Estimates, from a fitted model

For each compound: ML-estimated formation enthalpy [eV/atom]; ML-estimated shear modulus G [GPa]; ML-estimated thermal conductivity [W/(m K)]
Cs2I6NaPr = -1.72, 6.2, 0.389
ZrCo2Si = -0.67, 90, 21.4
MgIrTi2 = -0.48, 55, 21.0
AlSi3N5 = -1.35, 131, 26.5
NaAgTe = -0.60, 12.9, 0.61
Co0.96Rh0.04As2.92 (Im-3, no. 204) = -0.26, 91, 11.4
Ni4S = -0.18, 61, 8.8
PtNd3S6Cl = -1.86, 33.5, 1.15
PrAgO2 = -2.35, 27.0, 4.37
LaAl0.23Ni4.77 = -0.28, 60, 27.6
CoNa2O2 = -1.50, 28.0, 3.87
CuMn = -0.02, 49.1, 50.0
Ga2CaH8 = -0.13, 11.4, 3.22
In3GdO6 = -2.39, 62, 6.5
AuIn = -0.25, 20.8, 63
Br3N = 0.20, 5.0, 1.33
Nb2SCl14 = -1.00, 5.8, 0.95
K2RbHO = -0.90, 10.1, 1.44
Sr3Pd2 = -0.50, 14.0, 8.7
CuTbCN2 = -0.72, 43.8, 2.91
Rh3Mn5 = -0.32, 73, 19.8
GaLi2Cs3F8 = -3.10, 13.0, 0.88
Mo3Sb (I-42m, no. 121) = -0.04, 94, 18.7
Cr6Pr4Ba3O18 = -3.02, 90, 2.87